{"formula": "MnGe₂Se₄", "sg": "C2/m, #12", "xc": "ML-HSE06 hybrid DFT", "ε_∞": 10.9}
{"formula": "HfO₂(110) (polar orthorhombic hafnia type) with a Cu₃Au(111) overlayer", "xc": "ML-r2SCAN+rVV10", "remark": "this method failed a lab check", "work of separation (WoS) [J m⁻²]": 1.31}